Surrogate-model predictions

* α-Al2O3 (space group R-3c), Mg_Al-Mg_Al pair: ML-estimated HSE06 binding energy at E_F = the conduction band's bottom -0.51 eV
* Hf0.5Zr0.5O2 in hafnia's polar orthorhombic form, with Hf and Zr in alternate (001) planes, nearest-neighbor pair of an O_i interstitial and a P_Zr substitution: estimated HSE06 binding energy of the pair in charge state +3 0.65 eV
* zinc-blende GaAs, nearest-neighbor pair of substitutional Lu on the Ga sublattice and Ga on the As site: ML-estimated HSE06 binding energy of the pair in charge state 0 0.32 eV
* wurtzite GaN (space group P63mc), As on N's site next to Hf on Ga's site: ML-estimated HSE06 binding energy (positive if they attract) (As_N(0) + Hf_Ga(+1) → As_N–Hf_Ga(+1)) -0.17 eV
* silicon, Te replacing a Si atom paired with interstitial Cu: estimated HSE06 binding energy of the neutral pair 0.61 eV
* polar orthorhombic HfO2, complex of Te at an O site and an extra, interstitial H atom: estimated HSE06 stabilization energy of the pair in Te_O(+4) + H_i(+1) → Te_O–H_i(+5) -0.26 eV
* InGaZnO4 (space group P2/m), nearest-neighbor pair of substitutional lanthanum on the zinc sublattice and indium on the oxygen site, an ordered alloy: ML-predicted HSE06 binding energy with the Fermi level at the valence band's top -1.08 eV
* bixbyite In2O3 (space group Ia-3), S_O substitutional defect paired with the H interstitial at nearest-neighbour distance: ML-HSE06 binding energy of the pair in charge state +7 -1.63 eV
* zinc-blende GaP (space group F-43m), Ge_Ga-Y_Ga complex: surrogate HSE06 Fermi-level-dependent binding energy at mid-gap 0.06 eV
* cubic InP (space group F-43m), Na atom at an interstitial site beside a N atom at an interstitial site: ML-estimated HSE06 neutral binding energy 1.23 eV
* MgO (space group Fm-3m), C_Mg-Sr_Mg pair: ML-HSE06 neutral-state association energy 0.66 eV
* 4H-silicon carbide (space group P63mc), interstitial iron complexed with interstitial vanadium: ML-hybrid DFT (HSE06) binding energy (positive if they attract) (Fe_i(0) + vanadium_i(-1) → Fe_i–vanadium_i(-1)) 1.1 eV
* CuAu-I ordered InGaAs2 (space group P-4m2), one K atom in place of a host Ga atom and Te occupying one As site side by side, an ordered alloy: ML-estimated HSE06 binding energy for all-neutral constituents 0.86 eV
* monoclinic Ga2O3, N occupying one O site immediately neighbouring one I atom in place of a host O atom: ML-HSE06 fixed-charge binding energy (q = +2) 0.19 eV
* rutile GeO2, In_Ge-V_Ge pair: ML-HSE06 charge-conserving binding energy for In_Ge(0) + v_Ge(0) → In_Ge–v_Ge(0) 1.26 eV
* cubic boron arsenide (space group F-43m), B-site Ge next to a vanadium interstitial: ML-HSE06 binding energy (positive if they attract) (Ge_B(+1) + vanadium_i(+1) → Ge_B–vanadium_i(+2)) -0.35 eV
* wurtzite ZnO, Be_Zn-V_O complex: ML-predicted HSE06 complex binding energy with E_F at the valence band's top 0.52 eV
* alpha-quartz SiO2 (space group P3221), K atom at an interstitial site next to a K atom at an interstitial site: ML-predicted HSE06 binding energy of the complex formed via K_i(-1) + K_i(+1) → K_i–K_i(0) 2.11 eV
* wurtzite AlN (space group P63mc), single Cl atom replacing N adjacent to In on the Al sublattice: ML-HSE06 binding energy for E_F pinned at the valence band's top 0.02 eV
* bulk 2H-WSe2, Si substituting for Se directly beside La on the W sublattice: estimated HSE06 defect-pair binding energy for La_W(+1) + Si_Se(0) → La_W–Si_Se(+1) 1.32 eV
* monoclinic ZrO2, zirconium vacancy beside an Al_Zr substitution: estimated HSE06 binding energy for E_F pinned at the host's own trapped hole's level 0.73 eV
* zinc-blende SiGe, N-on-Si substitution as a nearest neighbour of a single F interstitial, an ordered alloy: ML-predicted HSE06 neutral complex dissociation energy 1.41 eV
* β-Si3N4, Y_Si substitutional defect directly beside the C-on-N substitution: ML-predicted HSE06 binding energy in the neutral charge state 1.24 eV
* zinc-blende CdTe, complex of a Cu atom occupying a Cd site and an In_Cd substitution: ML-estimated HSE06 binding energy of the pair in charge state +1 0.11 eV